# Estimates from a network trained on simulations for materials that may not exist (not simulated directly)

compound, method, remark, formation energy [eV per atom]
a-Co74B17Mo9, ML-DFT-r2SCAN, a learned potential made the glass, 0.09
amorphous Fe30Co39B18Cr13, ML-DFT-r2SCAN, a learned potential made the glass, 0.08
"glassy P2O5/Na2O/GeO2-doped SiO2 (8 mol% P2O5, 5.7 mol% Na2O and 3.4 mol% GeO2)", ML-r2SCAN+rVV10, a learned potential made the glass, -2.79
"glassy Al2O3-ZrO2-La2O3 (32.6 mol% Al2O3 and 6.2 mol% La2O3, balance ZrO2)", ML-r2SCAN+rVV10, a learned potential made the glass, -3.49